Neural-network predictions for possibly hypothetical materials.

aluminum arsenide in F-43m, #216, O on the As site (O_{As}), in the growth that favours it most by ML-r²SCAN with HSE06 band edges (remark: further charges may be stable) => defect formation energy E^f for a mid-gap Fermi level 3.2 eV
Cu1 S2 Y1 in P-42_1m, #113, F on the S site (F_{S}), in the growth that favours it most by ML-r²SCAN with HSE06 band edges (remark: further charges may be stable) => defect formation energy E^f for a mid-gap Fermi level 1.6 eV
tungsten trioxide in P2_1/c, #14, interstitial H atom (H_{i}), in the growth that favours it most by ML-r²SCAN with HSE06 band edges (remark: further charges may be stable) => defect formation energy E^f for a mid-gap Fermi level -1.0 eV
As1 S6 Sb3 in Pmc2_1, #26, O on the As site (O_{As}) by an ML model of the study of a defect (r²SCAN+rVV10, against HSE06's band edges) (remark: further charges may be stable) => defect formation energy for a midgap Fermi level, minimized over the allowed atomic chemical potentials 1.0 eV